ML estimates for known or invented materials (not calculations):

With an ML model of the study of a defect (r²SCAN, against HSE06's band edges, with one trapped carrier's self-interaction removed), we obtain for a nickel atom occupying an aluminum lattice site (NiAl) in Mg3Zr3Al2Ga4N12 (space group P-1, #2) (remark: further charges may be stable) a defect formation energy for a midgap Fermi level, minimized over the allowed atomic chemical potentials of 2.3 eV.
Calculations on Zn vacancy in ZnIn2Se4 (space group Fd-3m) (in the growth that favours it most) with ML-r²SCAN+rVV10 with HSE06 band edges (remark: further charges may be stable) yield a formation energy for EF in the middle of the band gap of 1.2 eV.
With ML-r²SCAN+rVV10 with HSE06 band edges, we obtain for a zirconium atom occupying a scandium lattice site (ZrSc) in ScInSe3 (space group P2_1/m, #11) (Δμ at the growth limit of lowest defect ΔHf) (remark: further charges may be stable) a formation energy for EF in the middle of the band gap of 0.1 eV.
Calculations on Bi on S's site in TmAgS2 (space group I41md) (in the growth that favours it most) with ML-r²SCAN+rVV10 with HSE06 band edges (remark: further charges may be stable) yield a formation energy for EF in the middle of the band gap of 3.1 eV.